Surrogate-model predictions

When a zirconium-for-zinc substitution complexed with a beryllium-for-zinc substitution (Zr_Zn–Be_Zn) in sphalerite (ZnS) is calculated with ML-estimated HSE06, the pairing energy (Be_Zn⁰ + Zr_Zn⁺¹ ⇌ (Be_Zn-Zr_Zn)⁺¹, energy released on pairing) is 0.19 eV.

We ran ML-HSE06 on an iron interstitial defect complexed with a tellurium-for-oxygen substitution (Feᵢ–Te_O) in monoclinic HfZrO₄ (Pc) (alloy with ordered site occupancy) and found that its pairing energy (Te_O⁻² + Feᵢ⁰ ⇌ (Te_O-Feᵢ)⁻², energy released on pairing) is 0.9 eV.

We ran ML-estimated HSE06 on a manganese-for-indium substitution complexed with a bromine-for-oxygen substitution (Mn_In–Br_O) in cubic In₂O₃ and found that its pairing energy (Br_O⁺¹ + Mn_In⁺¹ ⇌ (Br_O-Mn_In)⁺², energy released on pairing) is -0.27 eV.

We ran ML-HSE06 on Cu on Zr's site next to Na on Zr's site in monoclinic ZrO2 (P21/c) (remark: shallow levels aren't counted) and found that its charge-state transition level (−6/−5) referenced to the VBM is 3.78 eV.

When a molybdenum-for-titanium substitution complexed with a barium-for-titanium substitution (Mo_Ti–Ba_Ti) in rutile TiO₂ is calculated with ML-estimated HSE06, the pairing energy (neutral defects, energy released on pairing) is 3.57 eV.

We ran ML-HSE06 on a magnesium-for-silicon substitution complexed with an arsenic-for-silicon substitution (Mg_Si–As_Si) in 4H-SiC and found that its pairing energy (As_Si⁺¹ + Mg_Si⁰ ⇌ (As_Si-Mg_Si)⁺¹, energy released on pairing) is 0.17 eV.

We ran ML-predicted HSE06 on a tin-for-germanium substitution complexed with a potassium-for-germanium substitution (Sn_Ge–K_Ge) in rutile GeO₂ (remark: shallow levels aren't counted) and found that its charge-state transition level (+1/+2) referenced to the VBM is 0.21 eV.

We ran estimated HSE06 on a nickel interstitial defect complexed with a copper interstitial defect (Niᵢ–Cuᵢ) in monoclinic HfO₂ (P2₁/c) and found that its pairing energy (Cuᵢ⁻¹ + Niᵢ⁻¹ ⇌ (Cuᵢ-Niᵢ)⁻², energy released on pairing) is 0.54 eV.

When a strontium-for-silicon substitution complexed with a germanium-for-silicon substitution (Sr_Si–Ge_Si) in alpha-quartz SiO₂ (P3₂21) is calculated with surrogate HSE06 (remark: shallow levels aren't counted), the charge-state transition level (+1/+2) referenced to the VBM is 0.49 eV.

We ran ML-HSE06 on a silicon-for-tungsten substitution complexed with a fluorine-for-sulfur substitution (Si_W–F_S) in tungstenite (WS₂) (P6₃/mmc) (remark: shallow levels aren't counted) and found that its charge-state transition level (−1/0) referenced to the VBM is 0.3 eV.

When a zinc substitutional complexed with an indium substitutional (Zn_Si–In_Si) in diamond cubic Si (Fd-3m) is calculated with ML-predicted HSE06, the pairing energy (neutral defects, energy released on pairing) is 1.47 eV.

When an yttrium-for-scandium substitution complexed with a germanium-for-scandium substitution (Y_Sc–Ge_Sc) in bixbyite Sc₂O₃ is calculated with ML-predicted HSE06 (remark: shallow levels aren't counted), the charge-state transition level (−1/+1) referenced to the VBM is 4 eV.

We ran ML-estimated HSE06 on a nickel interstitial defect complexed with a lithium interstitial defect (Niᵢ–Liᵢ) in beta-Ga₂O₃ (C2/m) and found that its pairing energy (Liᵢ⁺¹ + Niᵢ⁺¹ ⇌ (Liᵢ-Niᵢ)⁺², energy released on pairing) is -0.31 eV.

We ran ML-predicted HSE06 on a fluorine interstitial defect complexed with a titanium-for-silicon substitution (Fᵢ–Ti_Si) in orthorhombic Si₂N₂O (Cmc2₁) and found that its pairing energy (E_F at midgap, energy released on pairing) is 0.91 eV.

We ran ML-estimated HSE06 on Sn on C's site next to Zr on C's site in C (Fd-3m) (remark: shallow levels aren't counted) and found that its charge-state transition level (−2/0) under the CBM is 0.05 eV.

We ran estimated HSE06 on a silicon vacancy complexed with an iodine-for-oxygen substitution (V_Si–I_O) in zircon (ZrSiO₄) and found that its pairing energy (neutral defects, energy released on pairing) is 8.23 eV.